ML estimates for possibly hypothetical materials (not simulated directly):

compound	theory	interfacial energy γ [J/m^2]
Ti2Pd on Si(110)	ML-DFT (r2SCAN)	0.03
film of Ti5Si3 on ZnO(000-1)	ML-DFT (r2SCAN)	-2.13
film of Ti3Rh5 on Si(110)	ML-DFT (r2SCAN)	-0.21
film of VCoSi on ZnTe(001)	ML-DFT (r2SCAN)	1.92